Estimates, from a fitted model

For each compound: ML-estimated band gap [electronvolts]; ML-estimated Debye temperature θ_D [K]
Sr2CO4: 6.2 359
GeAsTe3: 0.64 182
Bi3Te4I: 0.27 147
InP0.66Sb0.34: 0.75 256
K4Rb2Ga2SnH16: 4.1 246
In1.08Ga0.92CuS3.5: 1.9 283
MgCa(MoO4)2 (space group I4_1/a): 4.3 404
Li2HgSeI2: 2.6 134
Ca4Ge3IrO12: 2.2 426
Li0.33Na0.67AsSe2: 1.7 193
Nd20P4Mo12O63: 1.3 423
Zr3GeTe6: 0.22 199
TaRuO4: 1.1 477
Si2NBr5: 5.4 134
KSrCoF6: 3.1 300
CsInBr4: 3.9 109